* InNb2Ni2 [P4/mbm]: ML-DFT-r2SCAN estimated band gap with SOC 0.00 eV
* Pd2RhTh [Cmcm]: ML-DFT-r2SCAN specific heat capacity at constant volume c_V (T = 298 K) 0.181 J/(g K)
* NdCoGe [Pnma]: ML-DFT-r2SCAN reflectivity (450 nm) 43.7 %
* Ga3Ho5 [P4/ncc]: ML-DFT-r2SCAN speed of longitudinal sound waves 3.63 km s⁻¹
* BaRbSe4U [I4mm]: ML-r2SCAN+rVV10 shifted to the HSE06 gap estimated excess of the optical onset over the energy gap 0.130 eV
* Cd2N4OSr6Te [P-1]: ML-DFT-r2SCAN electronic zero-frequency reflectivity R(0) 0.179
* Ag(001) on TeO2(100) (paratellurite structure): ML-r2SCAN+rVV10 (remark: this method failed a lab check) metal–substrate work of adhesion W_a (not exceeding 2σ_metal) 0.493 J/m²
* Ca4SeO3 [P2/c], at 300 K: ML-DFT-r2SCAN phonon thermal conductivity for a grain size of 100 nm 4.04 W/(m·K)
* Au4Sb3 [R-3]: ML-DFT-r2SCAN resistivity × MFP along the best axis 12.9 ×10⁻¹⁶ Ω m²
* MnIn18Y17As35Se [C2/c]: ML-r2SCAN+rVV10 FM stabilisation energy against the most favourable competing order -1 meV per magnetic atom
* Ca2CdIrO6 [P31c]: ML-DFT-r2SCAN magnetic moment 0.000 μB per atom
* CsSr2IO6 [R3]: ML-DFT-r2SCAN estimated band gap with SOC 3.16 eV
* Bi3LuO6 [R-3]: ML-r2SCAN shifted to the HSE06 gap optical absorption coefficient for vertical transitions at a wavelength of 589 nm 0.0 per μm
* C9H6O8Lu2 [P-1]: ML-r2SCAN+rVV10 Debye temperature (Θ_D) 370 K
* Nd4O7SeSi2Te2 [I4_1/amd]: ML-r2SCAN shifted to the HSE06 gap refractive index at 589 nm 2.50
* As4GaSr3Tl [I-42d]: ML-r2SCAN and r2SCAN+rVV10 highest polar longitudinal optical phonon frequency 234 cm-1